# A fitted model's guesses for possibly hypothetical materials (not first-principles results)

Calculations on In0.4375Al0.5625As0.375P0.625/AlAs0.875Sb0.125 on GaAs(110) with ML-HSE06 with spin–orbit coupling (remark: this method failed a lab check) yield an E_v(In₀.₄₃₇₅Al₀.₅₆₂₅As₀.₃₇₅P₀.₆₂₅) - E_v(AlAs₀.₈₇₅Sb₀.₁₂₅) of -0.3 eV.
Calculations on the interface of In₀.₆₂₅Ga₀.₃₇₅Sb with In₀.₅₆₂₅Al₀.₄₃₇₅Sb, coherently strained to (001)-oriented In₀.₁₈₇₅Al₀.₈₁₂₅Sb with ML-HSE06 with spin–orbit coupling (remark: this method failed a lab check) yield an E_v(In₀.₆₂₅Ga₀.₃₇₅Sb) - E_v(In₀.₅₆₂₅Al₀.₄₃₇₅Sb) of 0.2 eV.
With ML-HSE06 with spin–orbit coupling, we obtain for the interface of Zn₀.₆₂₅Cd₀.₃₇₅S₀.₈₁₂₅Se₀.₁₈₇₅ with In₀.₀₆₂₅Al₀.₉₃₇₅As₀.₅P₀.₅, coherently strained to (110)-oriented GaAs (remark: this method failed a lab check) an E_v(Zn₀.₆₂₅Cd₀.₃₇₅S₀.₈₁₂₅Se₀.₁₈₇₅) - E_v(In₀.₀₆₂₅Al₀.₉₃₇₅As₀.₅P₀.₅) of -0.8 eV.
Calculations on GaAs/GaAs0.9375P0.0625 on ZnTe(001) with ML-HSE06 with spin–orbit coupling (remark: this method failed a lab check) yield an E_v(GaAs) - E_v(GaAs₀.₉₃₇₅P₀.₀₆₂₅) of 0.0 eV.
Calculations on the interface of In₀.₆₈₇₅Al₀.₃₁₂₅As with Al₀.₈₇₅Ga₀.₁₂₅As₀.₆₈₇₅Sb₀.₃₁₂₅, coherently strained to (001)-oriented GaSb with ML-HSE06 with spin–orbit coupling (remark: this method failed a lab check) yield an E_v(In₀.₆₈₇₅Al₀.₃₁₂₅As) - E_v(Al₀.₈₇₅Ga₀.₁₂₅As₀.₆₈₇₅Sb₀.₃₁₂₅) of -0.1 eV.
Calculations on In0.8125Ga0.1875As/InAs0.625P0.375 on GaSb(001) with ML-HSE06 with spin–orbit coupling (remark: this method failed a lab check) yield an E_v(In₀.₈₁₂₅Ga₀.₁₈₇₅As) - E_v(InAs₀.₆₂₅P₀.₃₇₅) of 0.1 eV.
With ML-HSE06 with spin–orbit coupling, we obtain for the interface of In₀.₁₈₇₅Al₀.₁₂₅Ga₀.₆₈₇₅As with AlAs₀.₆₂₅Sb₀.₃₇₅, coherently strained to (110)-oriented InP (remark: this method failed a lab check) an E_v(In₀.₁₈₇₅Al₀.₁₂₅Ga₀.₆₈₇₅As) - E_v(AlAs₀.₆₂₅Sb₀.₃₇₅) of 0.1 eV.
With ML-HSE06 with spin–orbit coupling, we obtain for In0.1875Al0.0625Ga0.75As/In0.125Al0.625Ga0.25As on GaAs(110) (remark: this method failed a lab check) an E_v(In₀.₁₈₇₅Al₀.₀₆₂₅Ga₀.₇₅As) - E_v(In₀.₁₂₅Al₀.₆₂₅Ga₀.₂₅As) of 0.3 eV.
Calculations on the interface of In₀.₈₁₂₅Ga₀.₁₈₇₅As₀.₇₅Sb₀.₂₅ with In₀.₂₅Al₀.₃₇₅Ga₀.₃₇₅Sb, coherently strained to (001)-oriented GaSb with ML-HSE06 with spin–orbit coupling (remark: this method failed a lab check) yield an E_v(In₀.₈₁₂₅Ga₀.₁₈₇₅As₀.₇₅Sb₀.₂₅) - E_v(In₀.₂₅Al₀.₃₇₅Ga₀.₃₇₅Sb) of -0.3 eV.
With ML-HSE06 with spin–orbit coupling, we obtain for the interface of In₀.₁₈₇₅Al₀.₁₂₅Ga₀.₆₈₇₅As₀.₈₇₅Sb₀.₁₂₅ with Zn₀.₆₈₇₅Cd₀.₃₁₂₅S₀.₄₃₇₅Se₀.₅₆₂₅, coherently strained to (110)-oriented GaAs (remark: this method failed a lab check) an E_v(In₀.₁₈₇₅Al₀.₁₂₅Ga₀.₆₈₇₅As₀.₈₇₅Sb₀.₁₂₅) - E_v(Zn₀.₆₈₇₅Cd₀.₃₁₂₅S₀.₄₃₇₅Se₀.₅₆₂₅) of 1.4 eV.
With ML-HSE06 with spin–orbit coupling, we obtain for In0.625Ga0.375As/AlSb on InP(001) (remark: this method failed a lab check) an E_v(In₀.₆₂₅Ga₀.₃₇₅As) - E_v(AlSb) of -0.4 eV.
Calculations on the interface of MgS₀.₅₆₂₅Se₀.₄₃₇₅ with Si₀.₇₁₈₇₅Ge₀.₂₈₁₂₅, coherently strained to (110)-oriented ZnS₀.₃₇₅Se₀.₆₂₅ with ML-HSE06 with spin–orbit coupling (remark: this method failed a lab check) yield an E_v(MgS₀.₅₆₂₅Se₀.₄₃₇₅) - E_v(Si₀.₇₁₈₇₅Ge₀.₂₈₁₂₅) of -2.1 eV.